Estimates, from a fitted model

For each compound: ML-estimated fundamental gap [electron volts]; ML-estimated melting point [K]; ML-estimated bulk modulus [GPa]
Sr2Mg0.5OsRh0.5O6: 0.78 1800 150
Zn0.06Cd0.94SnAsP: 0.75 990 60
Ti2Bi4SeO9: 2.2 1300 68
RbAg2PSe4 (I-42m): 2.2 890 34
SrCu2PbO4: 1.1 1300 72
Rb0.9Cs0.1Er2GeS7: 2.8 1300 36
Ag5SbSe4: 1.0 910 41
CeAsS3: 1.8 1300 48
NaZrSe3: 1.3 1200 34
CuCr1.9V0.1O4: 1.7 1900 160
RbIn(ClO3)4: 6.2 510 17
MnS0.98Se0.02 (Fm-3m): 2.9 1800 71
Sn0.18Ti0.82O2: 3.1 1800 210
K3Bi6S10I: 1.1 1000 30
Ca6Nb3CrGa3O21: 3.1 1800 140
P0.3As0.7S: 2.4 590 11